Compound & Symmetry & Functional & Result \\
\hline
amorphous silicon scandium aluminum oxynitride (Si$_{0.52}$Sc$_{0.27}$Al$_{0.21}$O$_{1.369}$N$_{0.261}$) & - & an ML model of a learned potential & mass density 2.9 g/cm³ \\
Nb$_2$FeO$_6$ & P4$_2$/mnm, #136 & ML-r²SCAN+U & average linear thermal expansion coefficient at 300 K 7 ppm/°C \\